Learned estimates of DFT results for materials that may not exist (not calculations):

When MgHgTe2 [P-4m2] is calculated with ML-r2SCAN+rVV10, the electron effective mass is 0.105 electron masses.

We ran ML-r2SCAN with HSE06 band edges on the point defect Be_{B} in trigonal BiB2O4F [P3_2] (remark: further charges may be stable) and found that its transition level above valence band (0/-1) is 1.19 eV.